Machine-learning estimates, not calculations

crystal & theory & remark & result \\
\hline
hexagonal PtSb (10-10)/tetragonal AlInP$_2$ (001) [zincblende (100)] interface & ML-r2SCAN+rVV10 & this method failed a lab check: work of separation & interface separation energy 1.27 J m-2 \\
cubic CuAu$_3$ (111)/orthorhombic Sr$_2$Nb$_2$O$_7$ (010) interface & ML-r2SCAN+rVV10 & this method failed a lab check: work of separation & interface separation energy 0.56 J m-2 \\
hexagonal NbGe$_2$ (10-10)/cubic BaSnO$_3$ (100) interface & ML-r2SCAN+rVV10 & this method failed a lab check: work of separation & interface separation energy 2.22 J m-2 \\
P63/mmc Tc(0001) on C2/m Hf2Te(001) & ML-r2SCAN+rVV10 & - & interface separation energy 2.5 J m-2 \\
hexagonal WB$_2$ (10-12)/orthorhombic CaH$_2$ (011) interface & ML-r2SCAN+rVV10 & this method failed a lab check: work of separation & interface separation energy 1.73 J m-2 \\
cubic Nb$_3$Al$_2$C (100)/orthorhombic Rb$_2$PtS$_2$ (001) interface & ML-r2SCAN+rVV10 & this method failed a lab check: work of separation & interface separation energy 1.3 J m-2 \\
BeAl$_2$O$_4$ (100) (olivine structure)–CuPd (110) interface & ML-r2SCAN+rVV10 & this method failed a lab check: a work of adhesion's change between two substrates & work of interfacial separation per unit area 1.56 J m-2 \\
hexagonal AuSn (10-10)/hexagonal ZrB$_2$ (10-11) interface & ML-r2SCAN+rVV10 & - & interface separation energy 1.91 J m-2 \\
monoclinic GdTaO$_4$ (010)/monoclinic SrAl$_4$O$_7$ (110) interface & ML-r2SCAN+rVV10 & - & interface separation energy 1.64 J m-2 \\
cubic YNi$_2$ (110)/tetragonal NbAs (001) interface & ML-r2SCAN+rVV10 & - & interface separation energy 4.32 J m-2 \\
cubic TaN (100)/cubic MgPd (110) interface & ML-r2SCAN+rVV10 & - & interface separation energy 2.05 J m-2 \\
cubic RbF (100)/tetragonal AuBr (001) interface & ML-r2SCAN+rVV10 & - & interface separation energy 0.16 J m-2 \\
cubic HoS (100)/orthorhombic BaCu$_4$S$_3$ (010) interface & ML-r2SCAN+rVV10 & this method failed a lab check: work of separation & interface separation energy 0.91 J m-2 \\
MoN (10−10) (δ-MoN structure)–Al (111) interface & ML-r2SCAN+rVV10 & this method has passed no lab check, and failed one on pairs that react & work of interfacial separation per unit area 2.22 J m-2 \\
monoclinic MgWO$_4$ (010)/cubic ZrO$_2$ (110) interface & ML-r2SCAN+rVV10 & - & interface separation energy 1.28 J m-2 \\
I41/amd Sn(100) on R-3m LiRhO2(10-14) & ML-r2SCAN+rVV10 & this method failed a lab check: work of separation & interface separation energy 1.7 J m-2 \\
TiO$_2$ (112) (I4$_1$/amd)/tetragonal ZnGa$_2$Se$_4$ (100) interface & ML-r2SCAN+rVV10 & - & interface separation energy 0.25 J m-2 \\
LiYF$_4$ (101) (scheelite structure)–Rh (001) interface & ML-r2SCAN+rVV10 & this method failed a lab check: a work of adhesion's change between two substrates & work of interfacial separation per unit area 0.63 J m-2 \\
tetragonal Zr$_9$S$_2$ (001)/orthorhombic CaSc$_2$O$_4$ (001) interface & ML-r2SCAN+rVV10 & this method failed a lab check: work of separation & interface separation energy 1.61 J m-2 \\
tetragonal LaSF (001)/trigonal BaZnO$_2$ (01-12) interface & ML-r2SCAN+rVV10 & - & interface separation energy 0.93 J m-2 \\
tetragonal Cu$_2$HgGeS$_4$ (110)/monoclinic As$_2$Se$_3$ (010) interface & ML-r2SCAN+rVV10 & - & interface separation energy 0.38 J m-2 \\
Cmcm TaB(111) on Fm-3m NaI(100) & ML-r2SCAN+rVV10 & this method failed a lab check: work of separation & interface separation energy 0.67 J m-2 \\
tetragonal AlGaAs$_2$ (100) [zincblende (110)]/cubic GaP (100) interface & ML-r2SCAN+rVV10 & - & interface separation energy 1.12 J m-2 \\
C2/m NbTe2(20-1) on Pm-3m HfIr3(111) & ML-r2SCAN+rVV10 & - & interface separation energy 1.89 J m-2 \\